cubic Ca4P6N12O in I-43m, No. 217, fluorine on the oxygen site (F_O), growth conditions giving the lowest defect formation energy; ML-r2SCAN with HSE06 band edges (remark: further charges may be stable); formation energy at the VBM for charge state 0: 1.48 eV
orthorhombic ScTaC2 in Pnma, No. 62; ML-r²SCAN; absorptive part of the interband relative permittivity at 1 eV: 25.8
triclinic Ge3ZrO8 in P-1, No. 2, holmium on the zirconium site (Ho_Zr); ML-r2SCAN with HSE06 band edges (remark: further charges may be stable; 4f levels left out); trap depth E_c − E_t (0/+): 4.28 eV
non-crystalline Si-Ni-B (28 at.% Ni and 12 at.% B, balance Si); ML-r²SCAN (remark: a learned potential made the glass); mean coordination number (MCN): 8.4